* CrNi3Cu [C2/c], Cu and Ni on each other's sites, charge: 0: ML-r²SCAN antisite pair formation energy (nearby sites) -0.2 eV
* HfPbSe3 (hafnium lead selenide) [Pnma], interchange of one Hf atom and one Pb atom, charge: 0: ML-r2SCAN+rVV10 antisite pair formation energy (nearby sites) 2.3 eV